These calculated values have been blurred a little, so none is exact

approximate HSE06 predicts that the La_Hf-W_Hf complex in Hf0.5Zr0.5O2 in hafnia's polar orthorhombic form, with Hf and Zr in alternate (001) planes (remark: some electrons of La_Hf–W_Hf(-4) may be the host's own; some electrons of W_Hf(-3) may be the host's own) has a binding energy for La_Hf(-1) + W_Hf(-3) → La_Hf–W_Hf(-4) of 0.21 eV.
approximate HSE06 gives substitutional Ge on the C sublattice next to a S_C substitution in cubic diamond (C) a transition level above valence band (+2/+1) of 1.7 eV.
approximate HSE06 predicts that an empty O lattice site next to an extra H atom between lattice sites in monoclinic Ga2O3 has a binding energy (positive if they attract) (Fermi level at mid-gap) of -0.23 eV.
approximate HSE06 predicts that a Ti_Al substitution beside germanium in place of one aluminum atom in α-Al2O3 (remark: some electrons of Ge_Al(-3) may be the host's own) has a binding energy for E_F pinned at the conduction band's bottom of -0.03 eV.
approximate HSE06 gives a nearest-neighbor pair of Sn in place of one Hf atom and a Nb atom occupying a Hf site in monoclinic HfO2 a CBM-referenced depth of ε(+1/0) of 2.02 eV.
approximate HSE06 predicts that Li on Al's site next to Mg on Al's site in wurtzite AlN has an energy lowering upon pairing, Li_Al(0) + Mg_Al(0) → Li_Al–Mg_Al(0) of 0.16 eV.
approximate r2SCAN predicts that the Fe interstitial in charge state 0 in 3C-SiC (unpaired electrons: 2) has a hopping barrier for long-range diffusion (in all three dimensions) of 3.43 eV.
approximate HSE06 predicts that a complex of La at a Zr site and La in place of one Zr atom in monoclinic ZrO2 (remark: the host may rearrange around La_Zr–La_Zr(+2); the host may rearrange around La_Zr(+1)) has a binding energy of the +2 complex of 0.7 eV.
approximate HSE06 predicts that In substituting for Ga as a nearest neighbour of one F atom in an interstitial position in wurtzite GaN (remark: In_Ga–F_i can rearrange into a lower defect; F_i can rearrange into a lower defect) has an energy gain upon In_Ga(0) + F_i(-1) → In_Ga–F_i(-1) of 0.16 eV.
approximate HSE06 gives In replacing a Zn atom next to Sn on the Zn site in wurtzite ZnO a binding energy when E_F lies at the valence band's top of -1.03 eV.
approximate r2SCAN predicts that Be on Ga moving with a neighbouring V_Ga with charge -4 in GaP (F-43m) (zinc-blende) (remark: The guest and the vacancy have formal charges of one sign, so they may repel, and be kept together only by the definition) has a migration barrier (in all three dimensions) of 2.16 eV.
approximate HSE06 predicts that a single P atom replacing Si adjacent to the Al-on-Si substitution in hafnon, HfSiO4 has a binding energy (Fermi level at the valence band's top) of -0.61 eV.